Surrogate-model predictions

At the surrogate HSE06 level, interstitially diffusing Ge [+2] in ZrO2 (tetragonal) shows a migration barrier of 1.79 eV.
At the estimated r2SCAN level, C-site Nb with an adjacent C vacancy in rock-salt TiC shows a diffusion barrier of 5.3 eV.